{"formula": "a-HfO2–crystalline AlCr interface, with 4.5 O/nm² at the interface", "xc": "ML-r2SCAN meta-GGA", "remark": "a learned potential made the glass; this method failed a lab check", "effective work function [eV]": 3.74}
{"formula": "orthorhombic Y2CaO4", "sg": "Ama2, #40", "case": "temperature: 300", "xc": "ML-r2SCAN meta-GGA", "r2SCAN-BTE orientationally averaged lattice thermal conductivity at room temperature in the isotopically pure limit [W m-1 K-1]": 3.7}
{"formula": "C20H24AuSr18O8", "sg": "P-1", "xc": "ML-HSE06 hybrid DFT", "estimated band-gap energy [eV]": 0.73}
{"formula": "monoclinic B4PtS3O10", "sg": "Pc, #7", "xc": "ML-HSE06 hybrid DFT", "estimated band-gap energy [eV]": 2.59}
{"formula": "Sr5Si3 on 4H-SiC(000-1)", "xc": "ML-r²SCAN with HSE06 band edges", "remark": "this method failed a lab check", "Ec − EF at the interface [eV]": 2.41}
{"formula": "TiGe2O3N2", "sg": "Cmcm", "xc": "ML-TASK", "estimated band-gap energy [eV]": 2.44}
{"formula": "Mg13GeS7Se7", "sg": "R3", "case": "(21-31) surface", "xc": "ML-r2SCAN meta-GGA", "surface energy [J m-2]": 0.56}
{"formula": "cubic IrRhFeMg", "sg": "F-43m, #216", "xc": "ML-r2SCAN meta-GGA", "room-temperature resistivity [micro-ohm cm]": 7.8}
{"formula": "tetragonal AgInMg2Se4", "sg": "P4_2cm, #101", "case": "In-on-Mg antisite defect", "xc": "ML-r²SCAN+rVV10 with HSE06 band edges", "remark": "further charges may be stable", "ε(+/0) − Ev [eV]": 1.45}
{"formula": "SiGe (110) with a VB2 overlayer", "xc": "ML-r2SCAN meta-GGA", "interfacial energy [J m-2]": 1.52}
{"formula": "I-42d CuGaS2(110) on F-43m LiAlGe(110)", "xc": "ML-r²SCAN+rVV10", "remark": "this method failed a lab check", "interface separation energy [J m-2]": 0.94}
{"formula": "V2Ge4MoRu3", "sg": "Pm-3m", "xc": "ML-r2SCAN meta-GGA", "E_form [eV atom⁻¹]": -0.18}
{"formula": "double perovskite NbInBa2O6", "case": "N at the O position", "xc": "ML-DD-RSH-CAM", "remark": "further charges may be stable", "ε(0/-) − Ev [eV]": 2.60}
{"formula": "CdS (10-10) with a ScSn2 overlayer", "xc": "ML-r²SCAN with HSE06 band edges", "remark": "this method failed a lab check", "Ec − EF at the interface [eV]": -0.13}
{"formula": "Cs3Ti", "sg": "P63/mmc", "case": "(0001) surface", "xc": "ML-r2SCAN meta-GGA", "r2SCAN Ead(CO) [eV]": -0.98}
{"formula": "GaP (001) with a Nb3Rh overlayer", "xc": "ML-r²SCAN with HSE06 band edges", "remark": "this method failed a lab check", "Ec − EF at the interface [eV]": 1.09}
{"formula": "Ba0.5Ca0.5Hf0.25Sn0.75O3–LaAl0.5In0.5O3 heterointerface, coherently strained to (001)-oriented PbSnO3", "xc": "an ML model of a dielectric-dependent hybrid + spin-orbit coupling", "remark": "this method failed a lab check", "valence band step from LaAl0.5In0.5O3 to Ba0.5Ca0.5Hf0.25Sn0.75O3 [eV]": -0.56}
{"formula": "YScO3 (100)/tetragonal BaTiO3 (100) interface", "xc": "ML-r²SCAN+rVV10 with HSE06 band edges", "valence band step from BaTiO3 to YScO3 [eV]": -0.14}
{"formula": "β-YbLaS3", "xc": "ML-r²SCAN+rVV10", "bulk modulus [GPa]": 75}
{"formula": "β-Al1.25In0.5Ga0.25O3–β-Al0.5Ga1.5O3 heterointerface, coherently strained to (010)-oriented β-AlGaO3", "xc": "an ML model of a dielectric-dependent hybrid + spin-orbit coupling", "remark": "this method failed a lab check", "valence band step from β-Al0.5Ga1.5O3 to β-Al1.25In0.5Ga0.25O3 [eV]": -0.16}
{"formula": "rhombohedral AuPdAl12Sc5", "sg": "R3, #146", "xc": "ML-r2SCAN meta-GGA", "G-modulus [GPa]": 61}
{"formula": "Li2MgZnN2", "sg": "I-42d", "xc": "ML-r²SCAN+rVV10", "E_form [eV atom⁻¹]": -0.62}
{"formula": "orthorhombic InNb5ZrSb(021) surface", "sg": "Pmm2, #25", "xc": "ML-r²SCAN+rVV10", "vacuum work function [eV]": 3.94}
{"formula": "ScOF", "sg": "R-3m", "case": "interstitial O", "xc": "ML-r²SCAN with HSE06 band edges", "remark": "further charges may be stable", "ε(0/-) − Ev [eV]": 2.60}